## Co7Mg5 (Pmm2)
ML-r2SCAN meta-GGA results
longitudinal sound speed: 5.50 km/s

## barium silver selenide (Ba<sub>8</sub>AgSe<sub>2</sub>) (C2/m, No. 12)
ML-r2SCAN+rVV10 results
longitudinal sound speed: 2.25 km/s